Within ML-r2SCAN+rVV10, Fe(110) on a LaGaO₃(010) (orthorhombic perovskite type) substrate (remark: this method failed a lab check) is found to have a work of adhesion (at most twice the metal's surface energy) of 2.7 J/m².